* tin silicon tantalum oxide glass (Sn0.46Si0.41Ta0.13O2.065): ML-r2SCAN+rVV10 (remark: a learned potential made the glass) density 4.86 g/cm³
* Si34.8Ge5.7O16.7N42.9 glass: ML-r2SCAN+rVV10 (remark: a learned potential made the glass) density 3.16 g/cm³
* S-Ge-Se-As glass (33 at.% Ge, 15 at.% Se and 13 at.% As, balance S): ML-r2SCAN+rVV10 (remark: a learned potential made the glass) density 3.64 g/cm³
* Ge-Te-Sn-Sb glass (21 at.% Te, 20 at.% Sn and 10 at.% Sb, balance Ge): ML-r2SCAN+rVV10 (remark: a learned potential made the glass) density 5.76 g/cm³
* silicon tantalum barium oxide glass (Si0.73Ta0.15Ba0.12O1.955): ML-r2SCAN+rVV10 (remark: a learned potential made the glass) density 3.54 g/cm³
* glassy Al-P (22 at.% P, balance Al): ML-DFT-r2SCAN (remark: a learned potential made the glass) density 3.18 g/cm³
* Te-S-P-Ge glass (37 at.% S, 13 at.% P and 10 at.% Ge, balance Te): ML-r2SCAN+rVV10 (remark: a learned potential made the glass) density 4.02 g/cm³
* glassy Fe-B-Co-Ag (14 at.% B, 10 at.% Co and 6 at.% Ag, balance Fe): ML-DFT-r2SCAN (remark: a learned potential made the glass) density 7.75 g/cm³
* aluminum zirconium boron oxide glass (Al0.67Zr0.26B0.07O1.63): ML-r2SCAN+rVV10 (remark: a learned potential made the glass) density 3.84 g/cm³
* amorphous Ca74Ge26: ML-DFT-r2SCAN (remark: a learned potential made the glass) density 2.33 g/cm³
* Ga-Nb-O glass (cation ratio Ga:Nb = 97:3): ML-r2SCAN+rVV10 (remark: a learned potential made the glass) density 5.23 g/cm³
* amorphous Si55Fe45 oxynitride with 12% N: ML-r2SCAN+rVV10 (remark: a learned potential made the glass) density 3.33 g/cm³
* Ge-Si glass (42 at.% Si, balance Ge): ML-r2SCAN+rVV10 (remark: a learned potential made the glass) density 4.59 g/cm³
* amorphous Ge21Te55Se24: ML-r2SCAN+rVV10 (remark: a learned potential made the glass) density 5.08 g/cm³
* Se-Ag-Sb glass (12 at.% Ag and 6 at.% Sb, balance Se): ML-r2SCAN+rVV10 (remark: a learned potential made the glass) density 5.10 g/cm³
* Se-Ta-Ge glass (4 at.% Ta and 1 at.% Ge, balance Se): ML-r2SCAN+rVV10 (remark: a learned potential made the glass) density 4.32 g/cm³
* glassy Si22.6Sn5.7Ba5Ca2.5O64.2: ML-r2SCAN+rVV10 (remark: a learned potential made the glass) density 3.52 g/cm³
* Te-Al-Y glass (28 at.% Al and 7 at.% Y, balance Te): ML-r2SCAN+rVV10 (remark: a learned potential made the glass) density 4.83 g/cm³
* Te-In-As-S glass (31 at.% In, 15 at.% As and 11 at.% S, balance Te): ML-r2SCAN+rVV10 (remark: a learned potential made the glass) density 5.44 g/cm³
* amorphous Al61Si31Ba8 oxynitride with 50% N: ML-r2SCAN+rVV10 (remark: a learned potential made the glass) density 3.33 g/cm³
* zirconium hafnium barium aluminum oxide glass (Zr0.64Hf0.14Ba0.11Al0.11O1.835): ML-r2SCAN+rVV10 (remark: a learned potential made the glass) density 5.78 g/cm³
* amorphous Zr85Te15 oxynitride with 52% N: ML-r2SCAN+rVV10 (remark: a learned potential made the glass) density 5.58 g/cm³
* B28.1Ba14.7W3.2O28.6N25.3 glass: ML-r2SCAN+rVV10 (remark: a learned potential made the glass) density 4.15 g/cm³
* tantalum lanthanum bismuth oxide glass (Ta0.5La0.27Bi0.23O2): ML-r2SCAN+rVV10 (remark: a learned potential made the glass) density 7.74 g/cm³